* TiMnFeCo4Sn12 [F-43m, no. 216]: ML-r²SCAN R at λ = 633 nm 54.3 %
* Nb2Cu2Al3 [Cmcm]: ML-r²SCAN R at λ = 633 nm 53.6 %
* Zr2Ni3Si [P6_3/mmc, no. 194]: ML-r²SCAN R at λ = 633 nm 58.3 %
* Sc6Pt5Sn [P3, no. 143]: ML-r²SCAN R at λ = 633 nm 52.2 %
* Ba4Au3Ga [Pmm2, no. 25]: ML-r²SCAN R at λ = 633 nm 53.4 %
* Sc2ZrGeRu [Cmcm, no. 63]: ML-r²SCAN R at λ = 633 nm 52.8 %
* Ca3Fe14Ni7Ge6 [I4/mmm, no. 139]: ML-r²SCAN R at λ = 633 nm 55.9 %
* TiPd8 [I4/mmm, no. 139]: ML-r²SCAN R at λ = 633 nm 66.3 %
* La3In4Ge2 [C2/m, no. 12]: ML-r²SCAN R at λ = 633 nm 52.9 %
* Ba2Ca2Zn3Ag [P-31m, no. 162]: ML-r²SCAN R at λ = 633 nm 64.1 %
* Hf3V2Ga6 [Pmmn, no. 59]: ML-r²SCAN R at λ = 633 nm 52.7 %
* Y2Ag3In4Ga [P-4m2, no. 115]: ML-r²SCAN R at λ = 633 nm 57.0 %
* CeMg11Cu6Sn5 [P4/mmm, no. 123]: ML-r²SCAN R at λ = 633 nm 67.5 %
* Ba3Fe5Cu9Tc [C2/m, no. 12]: ML-r²SCAN R at λ = 633 nm 54.6 %
* CaFe2Ni2Ge3B7 [P-3m1, no. 164]: ML-r²SCAN R at λ = 633 nm 49.8 %
* Ti2AgAs [Imma, no. 74]: ML-r²SCAN R at λ = 633 nm 51.7 %